Learned estimates of DFT results for materials that may not exist (not calculations):

crystal  symmetry  case  method  remark  result
RbAu3Ge2  Pmmn  -  ML-r²SCAN  -  estimated energy gap 0.00 eV
amorphous Zn65In19Co16 oxide  -  -  ML-r2SCAN+rVV10  a learned potential made the glass  formation energy -1.63 eV/atom
BiBrO  No. 14  Br_O–O_Br double antisite, charge: 0  ML-r²SCAN  -  total energy change on exchanging the positions of two nearby atoms 4.01 eV
LiOsIn4  I4/mcm  (001) surface  ML-r²SCAN  -  γ$_{surf}$ 0.79 J m-2
GaAs$_{0.5}$P$_{0.5}$/AlAs heterojunction grown on GaP(001)  -  -  ML-HSE06 + spin-orbit coupling  this method failed a lab check  E$_v$(GaAs$_{0.5}$P$_{0.5}$) - E$_v$(AlAs) 0.29 eV
Au$_2$SrZn (114) surface  No. 139  -  ML-r²SCAN  -  workfunction 3.07 eV
β-Al$_{1.5}$In$_{0.25}$Ga$_{0.25}$O$_3$/β-AlIn$_{0.5}$Ga$_{0.5}$O$_3$ heterojunction grown on β-Al$_{0.75}$Ga$_{1.25}$O$_3$(−201)  -  -  an ML model of a dielectric-dependent hybrid + spin-orbit coupling  this method failed a lab check  E$_v$(β-Al$_{1.5}$In$_{0.25}$Ga$_{0.25}$O$_3$) - E$_v$(β-AlIn$_{0.5}$Ga$_{0.5}$O$_3$) -0.45 eV
Ag(100) contact to 1L-antimonene  -  -  ML-r2SCAN+rVV10  -  work of adhesion W$_{adh}$ for rigid separation 0.89 J m-2
AsCrTa  No. 5  -  ML-r2SCAN+rVV10  -  estimated energy gap 0.00 eV
Cs$_4$La$_3$S$_8$Y  No. 166  nitrogen dopant on a sulfur site (NS)  ML-r2SCAN with HSE06 band edges  further charges may be stable  charge-state transition level (0/-) referenced to the VBM 1.19 eV
BaAu2F8  I422  at 300 K  ML-r²SCAN  -  monoisotopic lattice thermal conductivity 0.98 W/(m K)
Mg$_2$PdTe$_2$  No. 122  -  ML-r²SCAN  -  electron effective mass m* 0.32 m0
CoGePt3W4  Cmc21  (010) surface  ML-r²SCAN  -  workfunction 4.88 eV
Ru(0001)/TaN-terminated Ta$_2$N(10−11) stack  -  -  ML-r2SCAN+rVV10  this method failed a lab check  ideal work of separation (W$_{sep}$) 3.71 J m-2
Ag$_2$F$_6$Si  No. 12  -  ML-r2SCAN and r2SCAN+rVV10  -  optical permittivity ε$_{opt}$ 2.44
HfO$_{32}$Zr$_{15}$  No. 1  -  ML-G0W0 with spin-orbit coupling  -  estimated energy gap 5.72 eV